# Estimates from a network trained on simulations (not simulated directly)

Calculations on bilayer CuFeH2Se6 with ML-r2SCAN+rVV10 (remark: this method failed a lab check) yield a W_sep of 0.326 J/m2. Calculations on bilayer MnTe4Br with ML-r2SCAN+rVV10 (remark: this method failed a lab check) yield a W_sep of 0.332 J/m2.